Output of a DFT surrogate for possibly hypothetical materials:

Cu2PtSr (space group R3m) by ML-r2SCAN -> plasma frequency 5.11 eV
LaCu11Ga (space group C2/m), (10-1) surface by ML-RPBE -> adsorption energy of OH by RPBE -0.98 eV
BiMnF6 (space group P-1) by ML-HSE06 -> electronic permittivity 2.77
Y8Mg7AlFe8Si16 (space group P21/m) by ML-r2SCAN -> estimated band gap 0.00 eV
Sr23Mg14Ga31Ni2 (space group P-43m) by ML-r2SCAN (remark: without LO-TO splitting) -> top optical phonon 262 cm-1
SnMgP2 (space group I-42d), Sn antisite on the Mg site (Sn(Mg)), in the growth regime where the defect forms most readily by ML-r2SCAN with HSE06 band edges (remark: further charges may be stable) -> formation energy with Fermi level in mid gap 0.66 eV
CrSc2O6 (space group C2/c) by ML-r2SCAN -> mean linear thermal expansion at 300 K 9.2 ppm/K
C10H12ClAsO2 (space group P-1) by ML-r2SCAN+rVV10 -> hole mass 9.0 m_e
ZnHgS2 (space group Pna21) by ML-r2SCAN+rVV10, averaged at 300 K -> mean hole mass 0.98 mₑ
FeY6S8 (space group I-42m) by ML-r2SCAN -> estimated band gap 0.10 eV
H6PdC12 (space group Cc) by ML-HSE06 -> estimated band gap 2.62 eV
Zn(0001)/PtS2 monolayer contact by ML-r2SCAN+rVV10 with HSE06 band edges (remark: this method failed a lab check) -> electron barrier 0.66 eV
TaHS2 (space group R3m) by ML-r2SCAN+rVV10 -> hole mass 0.96 m_e
In6CoSr (space group P4/mmm), (111) face by ML-r2SCAN -> work function 3.87 eV
Sn3Co2Te3 (space group P21/m) by ML-HSEsol -> static permittivity 33.3
Hf3InP3PtO16 (space group R-3c), (11-20) face by ML-r2SCAN -> surface energy 0.98 J/m2